Estimates, from a fitted model

For each compound: ML-estimated forbidden gap [eV]; ML-estimated static dielectric constant
TmMnAsO: 0.93 19
PbCsBr2Cl: 2.48 25
Ag2FeHoS4: 1.29 15
NiSF: 2.03 7.4
Ba0.85Sr0.15NiSO: 1.05 18
Li1.97In0.03GaS: 2.15 14
Cd2AsSbS5: 1.97 29
Y2BaO4 (No. 62): 5.21 17
MnAs3H2C2Cl: 1.97 8
S0.75Se0.25 (No. 152): 2.34 7.0
RuPd2Ti6Ca8O26: 1.68 58
HfS1.4Se0.6: 1.65 26
Ga4TiSe4O4: 1.28 19
Ag3NaBa2S5: 1.31 15
Bi4Mg3Nd2S12: 1.21 43
Zr0.5Cr1.3F2.7: 2.01 9
MgK2Ge3Se8: 2.21 9
Pr2CoAlO6: 2.32 19
Ba2CaWO5.97S0.03: 3.46 23
Y2Te2.7Se0.3: 0.98 17
IrRhS3: 0.88 18
Sn0.5Ge0.5S: 1.37 25
R-3m Pd0.1Mn0.9F2: 5.62 7.3
Ba0.3Zn0.7LiF3: 7.78 11